Estimated by a model fitted to DFT

| Crystal | Space group | System | Functional | Remark | Result |
|---|---|---|---|---|---|
| sinoite (Si₂N₂O) | - | Oᵢ–Nᵢ | ML-predicted hybrid DFT (HSE06) | - | binding energy Eb (positive means attraction) for (Nᵢ–Oᵢ)²⁻ formed from Nᵢ⁻ + Oᵢ⁻ 0.69 eV |
| wurtzite AlN | P63mc | C on N's site next to La on Al's site | ML-hybrid DFT (HSE06) | shallow levels aren't counted | (5+/4+) thermodynamic transition level below the conduction band edge 5.48 eV |
| rutile TiO₂ | P4₂/mnm, No. 136 | Ta interstitial migration, q=+2 | estimated DFT (r2SCAN) | - | migration barrier 1.87 eV |
| wurtzite GaN | P63mc | P on N's site next to Sn on Ga's site | surrogate hybrid DFT (HSE06) | - | binding energy Eb (positive means attraction) for (P_N–Sn_Ga)⁺ formed from P_N⁰ + Sn_Ga⁺ -0.06 eV |
| zinc-blende ZnS | - | Ta_Zn–O_S | ML-predicted hybrid DFT (HSE06) | - | binding energy Eb (positive means attraction) for neutral defects 0.37 eV |
| rhombohedral LaAlO3 | R-3c | vacancy of La next to interstitial Fe | ML-predicted hybrid DFT (HSE06) | - | binding energy Eb (positive means attraction) for (V_La–Feᵢ)²⁺ formed from V_La⁻ + Feᵢ³⁺ 3.62 eV |
| corundum (Al₂O₃) | - | S_O–In_Al | ML-estimated hybrid DFT (HSE06) | - | binding energy Eb (positive means attraction) for neutral defects 0.26 eV |
| rhombohedral LiTaO₃ | R3c, No. 161 | vanadium interstitial migration, q=+3 | ML-estimated DFT (r2SCAN) | - | migration barrier 1.95 eV |
| HfZrO4 | Pc | B on Hf's site next to Ge on Hf's site, an ordered alloy | ML-hybrid DFT (HSE06) | - | binding energy Eb (positive means attraction) for Fermi level at the conduction band minimum -0.18 eV |
| beta-Si₃N₄ | - | Sn_Si–Ba_Si | estimated hybrid DFT (HSE06) | - | binding energy Eb (positive means attraction) for Fermi level at the valence band maximum 0.3 eV |
| zinc-blende GaAs | F4̄3m, No. 216 | Se_As–Nb_Ga | ML-predicted hybrid DFT (HSE06) | - | binding energy Eb (positive means attraction) for (Nb_Ga–Se_As)⁺ formed from Nb_Ga⁰ + Se_As⁺ 0.34 eV |
| InGaZnO₄ | P2/m, No. 10 | Mnᵢ–Sr_Ga, alloy in an ordered configuration | ML-predicted hybrid DFT (HSE06) | - | binding energy Eb (positive means attraction) for neutral defects 2.61 eV |